Machine-learning estimates, not calculations

Calculations on a Ba_{Hf}-Re_{Hf} pair in m-hafnium(IV) oxide with surrogate DFT-HSE06 yield an E_b for (Ba_{Hf}–Re_{Hf})′′′′ formed from Ba_{Hf}′′ + Re_{Hf}′′ (positive means attraction) of -0.66 eV.
Calculations on diffusion of C-site Ca via C vacancies in 4H-carborundum (No. 186) (q=+2) with ML-estimated DFT-HSE06 yield a migration barrier of 5.22 eV.
Calculations on a V_{Zr}-Fᵢ pair in baddeleyite (zirconium(IV) oxide) with estimated DFT-HSE06 yield an E_b for neutral defects (positive means attraction) of 0.59 eV.